Surrogate-model predictions for known or invented materials.

ML-r2SCAN+rVV10 run on tetragonal CdSiN₂ in I-42d finished: mean lattice thermal conductivity with one isotope of each element at 300 K by the Boltzmann equation in r2SCAN = 28.8 W/(m K)